Compound & Theory & Remark & Unrelaxed work of separation [J/m²] \\
\hline
largely disordered Zr$_{3}$Pt/a-HfO$_{2}$ & ML-DFT (r2SCAN) & a learned potential made the glass & 3.89 \\
Ru$_{3}$Pt/a-SiO$_{2}$ & ML-DFT (r2SCAN) & a learned potential made the glass & 0.67 \\